crystal	symmetry	case	theory	remark	IP [eV]
cesium europium chloride	Pnma	(010) facet, from the bulk band edges	ML-r2SCAN+rVV10	-	2.85
Al2Te2S	Cmc21	(110) surface, from the bulk band edges	ML-r2SCAN+rVV10	-	5.97
SrBi4Te7	P-3m1	(0001) facet, from the bulk band edges	ML-r2SCAN+rVV10	-	5.38
indium trihydride	R-3c	(01-12) facet, from the bulk band edges	ML-HSE06	-	6.72
La6BS6N3	Cmcm	(021) facet, from the bulk band edges	ML-r2SCAN	-	5.24
Fr2PtS2	Immm	(211) surface, from the bulk band edges	ML-r2SCAN+rVV10	-	3.59
ordered Ca2Si0.5Ge0.5O4	Cmmm	(010) facet, from the bulk band edges	ML-r2SCAN	-	4.27
SeIn2IrO8	Cmmm	(010) facet, from the bulk band edges	ML-HSE06	-	7.54
Y4Ga2S9	P21/c	(001) facet, from the bulk band edges	ML-r2SCAN	-	6.05
ErAl2O4Br	P4/mmm	(102) facet, from the bulk band edges	ML-HSE06	4f levels left out	7.43
RaNb2O6	P21/c	(012) facet, from the bulk band edges	ML-r2SCAN	-	6.48
FeAu2RhO4	P2/m	(001) facet, from the bulk band edges	ML-r2SCAN+U	-	5.54
Mo2TeSe3	P-6m2	(30-31) surface, from the bulk band edges	ML-HSE06	-	5.19
Sr3(NbO4)2	Pm-3n	(321) facet, from the bulk band edges	ML-HSE06	-	6.22
C6H12N2O6P2Zn2	P21/c	(001) facet, from the bulk band edges	ML-HSE06	-	7.64
ordered Ta0.5Nb0.5IrGe	Pm	(010) facet, from the bulk band edges	ML-HSE06	-	4.92
AgCoTeO6	Cc	(13-3) facet, from the bulk band edges	ML-r2SCAN+U	-	7.17
ScNiAs	F-43m	(100) facet, from the bulk band edges	ML-HSE06	-	3.75
Sr3CoV2O9	P-3m1	(01-12) facet, from the bulk band edges	ML-r2SCAN+U	-	5.34
nickel molybdate	Cmcm	(112) facet, from the bulk band edges	ML-r2SCAN+U	-	8.16
C22H24N4NiO8	P-1	(001) facet, from the bulk band edges	ML-r2SCAN+rVV10	-	5.20
CoInGaF6	P312	(0001) facet, from the bulk band edges	ML-r2SCAN+U	-	6.04
N24H20BLi	I-42m	(110) facet, from the bulk band edges	ML-r2SCAN+rVV10	-	6.02
Ca5CdOsO10	P21	(102) surface, from the bulk band edges	ML-HSE06	-	6.02
Ba2Hf3O8	C2/m	(100) facet, from the bulk band edges	ML-HSE06	-	3.80
Sc(SbO3)3	P63	(10-10) facet, from the bulk band edges	ML-r2SCAN	-	8.35
Bi4SiSe7	P-3m1	(01-11) facet, from the bulk band edges	ML-r2SCAN+rVV10	-	4.93
Na3Ba2NbN4	C2/c	(100) facet, from the bulk band edges	ML-HSE06	-	2.56
Rb2K12Se7	P1	(110) surface, from the bulk band edges	ML-HSE06	-	3.63
Rb2GeCl4	I4/mmm	(110) facet, from the bulk band edges	ML-r2SCAN+rVV10	-	4.67
BaCr2Se2	I41/amd	(103) facet, from the bulk band edges	ML-r2SCAN+rVV10	-	3.67
Mg15WSi16O48	P1	(010) facet, from the bulk band edges	ML-HSE06	-	3.99